Properties predicted by machine learning for known or invented materials (not first-principles results).

HgCrPuO6 [C2/c], Pu and Cr on each other's sites, charge: 0; ML-DFT (r2SCAN); energy required to interchange two atoms on nearby lattice sites: 0.9 eV